Estimates for ideal, clean interfaces

Within ML-predicted r2SCAN+rVV10, the hexagonal Pt2Ge (10-10)/bcc V (110) interface is found to have a work of separation of 5.03 J/m².

Within ML-predicted r2SCAN+rVV10, the trigonal NiTe2 (0001)/trigonal BaZnO2 (10-10) interface (remark: this method failed a lab check: work of separation) is found to have a work of separation of 0.66 J/m².

the spinel ZnAl2S4 (100)/trigonal CdAs2O6 (10-12) interface was studied in ML-predicted r2SCAN+rVV10, where its work of separation equals 0.74 J/m².

the fcc Co (111)/monoclinic ScNbO4 (010) interface was studied in ML-predicted r2SCAN+rVV10 (remark: this method failed a lab check: work of separation), where its work of separation equals 1.11 J/m².

the hexagonal PtSn (10-10)/monoclinic HgCdO2 (100) interface was studied in ML-predicted r2SCAN+rVV10 (remark: this method failed a lab check: work of separation), where its work of separation equals 0.94 J/m².

Within ML-predicted r2SCAN+rVV10, the fcc Pt (100)/cubic CuCl (110) interface (remark: this method failed a lab check: work of separation) is found to have a work of separation of 1.57 J/m².

Within ML-predicted r2SCAN+rVV10, Pnma PdGe(011) on R-3 CrI3(0001) (remark: this method failed a lab check: work of separation) is found to have a work of separation of 0.43 J/m².

Within ML-predicted r2SCAN+rVV10, the perovskite NdScO3 (100)/orthorhombic BiInO3 (100) interface is found to have a work of separation of 2.57 J/m².

Within ML-predicted r2SCAN+rVV10, the tetragonal AlGaAs2 (112) [zincblende (110)]/tetragonal Si3Ge (110) [diamond structure (100)] interface is found to have a work of separation of 1.57 J/m².

Within ML-predicted r2SCAN+rVV10, Pm-3m MgAu(110) on Pnma Nb2C(100) is found to have a work of separation of 2.44 J/m².

Within ML-predicted r2SCAN+rVV10, the cubic ScS (100)/cubic BaZrO3 (100) interface (remark: this method failed a lab check: work of separation) is found to have a work of separation of 0.87 J/m².

Within ML-predicted r2SCAN+rVV10, the hexagonal YGa2 (10-11)/cubic ZrRh3 (100) interface is found to have a work of separation of 3.98 J/m².